* Ca1 O6 Sc2 Ti1 (R3, #146), Tm_Sc defect: ML-r2SCAN with HSE06 band edges (remark: further charges may be stable; 4f levels left out) trap level Et − Ev (+/0) 0.8 eV
* Pt1 S1 (P42/m, #84), F_S defect: ML-r2SCAN with HSE06 band edges (remark: further charges may be stable) trap level Et − Ev (+/0) 1.2 eV